# Neural-network predictions (not simulated directly)

Calculations on Si3H8CN14 in P1 (for T = 300 K) with ML-r2SCAN yield a frequency below which heat is carried (90%) of 164 cm-1.
With ML-r2SCAN, we obtain for Ge3Te4Se6S2O6 in C2/m (at 300 K) a frequency below which heat is carried (90%) of 141 cm-1.
Calculations on Cs2RbCo(CN)6 in P2_1/c (for T = 300 K) with ML-r2SCAN yield a frequency below which heat is carried (90%) of 102 cm-1.
Calculations on Ba2CaCuSr2F14 in C2/c (for T = 300 K) with ML-r²SCAN+U yield a frequency below which heat is carried (90%) of 160 cm-1.
Calculations on CaZr(SO4)3 in R3c (for T = 300 K) with ML-r²SCAN+U yield a frequency below which heat is carried (90%) of 272 cm-1.
Calculations on CuGaBrCl3 in P1 (at 300 K) with ML-r²SCAN+rVV10 yield a frequency below which heat is carried (90%) of 52.0 cm-1.
With ML-r²SCAN+U, we obtain for ScMn2CoS2O12 in P-1 (for T = 300 K) a frequency below which heat is carried (90%) of 239 cm-1.
With ML-r2SCAN, we obtain for Tl2SnS3 in Cc (for T = 300 K) a frequency below which heat is carried (90%) of 98 cm-1.
With ML-r2SCAN, we obtain for Rb2Ti6O13 in C2/m (for T = 300 K) a frequency below which heat is carried (90%) of 270 cm-1.
With ML-r²SCAN+rVV10, we obtain for CaSiTe3 in P-31m (at 300 K) a frequency below which heat is carried (90%) of 70.1 cm-1.
Calculations on BeVAs4PdS4 in Pbcm (for T = 300 K) with ML-r²SCAN+rVV10 yield a frequency below which heat is carried (90%) of 113 cm-1.
With ML-r²SCAN+rVV10, we obtain for La2Y4I3Br6 in P4bm (for T = 300 K) a frequency below which heat is carried (90%) of 85 cm-1.